Surrogate-model predictions

crystal & space group & case & theory & result \\
\hline
alpha-quartz SiO2 & P3221 & P on Si's site next to interstitial Li & surrogate HSE06 hybrid DFT & pair binding energy for p-type limit, E_F = E_v (energy released on pairing) -1.33 eV \\
monoclinic HfZrO₄ & Pc & yttrium at the zirconium position paired with a zirconium vacancy defect, alloy in an ordered configuration & ML-predicted HSE06 hybrid DFT & pair binding energy for Y_Zr′ + Vac_Zr× -> (Y_Zr-Vac_Zr)′ (energy released on pairing) 0.38 eV \\
corundum (Al₂O₃) & - & iron at the aluminum position paired with gallium at the aluminum position & ML-predicted HSE06 hybrid DFT & pair binding energy for neutral pair from neutral constituents (energy released on pairing) 0 eV \\
2H-MoS₂ & - & tantalum at the molybdenum position paired with a chlorine interstitial & ML-estimated HSE06 hybrid DFT & pair binding energy for n-type limit, E_F = E_c (energy released on pairing) 0.11 eV \\
m-HfO₂ & - & silver at the hafnium position paired with lutetium at the hafnium position & surrogate HSE06 hybrid DFT & pair binding energy for neutral pair from neutral constituents (energy released on pairing) 0.83 eV \\
4H-SiC & - & beryllium at the carbon position paired with gallium at the carbon position & ML-estimated HSE06 hybrid DFT & pair binding energy for E_F = E_v + E_g/2 (energy released on pairing) 0.62 eV \\
rhombohedral LaAlO₃ & R3̄c & carbon at the aluminum position paired with an oxygen vacancy defect & ML-estimated HSE06 hybrid DFT & pair binding energy for C_Al• + Vac_O•• -> (C_Al-Vac_O)••• (energy released on pairing) 0.93 eV \\
wurtzite GaN & P6₃mc & beryllium at the gallium position paired with tungsten at the gallium position & ML-predicted HSE06 hybrid DFT & pair binding energy for Be_Ga′ + W_Ga•• -> (Be_Ga-W_Ga)• (energy released on pairing) 1.04 eV \\
c-Si & - & lattice vacancy paired with a nitrogen interstitial & estimated HSE06 hybrid DFT & pair binding energy for neutral pair from neutral constituents (energy released on pairing) 2.83 eV \\
diamond (C) & - & substitutional nitrogen dopant paired with a substitutional oxygen dopant & ML-predicted HSE06 hybrid DFT & pair binding energy for n-type limit, E_F = E_c (energy released on pairing) 3.59 eV \\
alpha-quartz GeO2 & P3121 & interstitial H next to interstitial H & estimated HSE06 hybrid DFT & pair binding energy for Hᵢ′ + Hᵢ• -> (Hᵢ-Hᵢ)× (energy released on pairing) 2.64 eV \\
zinc-blende SiGe & - & phosphorus at the silicon position paired with an iron interstitial, alloy in an ordered configuration & ML-predicted HSE06 hybrid DFT & pair binding energy for P_Si• + Feᵢ× -> (P_Si-Feᵢ)• (energy released on pairing) 0.03 eV \\
bixbyite In₂O₃ & Ia3̄ & aluminum at the indium position paired with a hydrogen interstitial & ML-estimated HSE06 hybrid DFT & pair binding energy for neutral pair from neutral constituents (energy released on pairing) 0.23 eV \\
monoclinic Ga₂O₃ & - & nickel at the gallium position paired with a sodium interstitial & surrogate HSE06 hybrid DFT & pair binding energy for n-type limit, E_F = E_c (energy released on pairing) 0.65 eV \\
β-Si3N4 & P63/m & Lu on Si's site next to interstitial Na & ML-estimated HSE06 hybrid DFT & pair binding energy for Lu_Si′ + Naᵢ• -> (Lu_Si-Naᵢ)× (energy released on pairing) 0.91 eV \\
rutile SnO₂ & - & chlorine at the oxygen position paired with antimony at the tin position & surrogate HSE06 hybrid DFT & pair binding energy for Cl_O• + Sb_Sn• -> (Cl_O-Sb_Sn)•• (energy released on pairing) -0.61 eV \\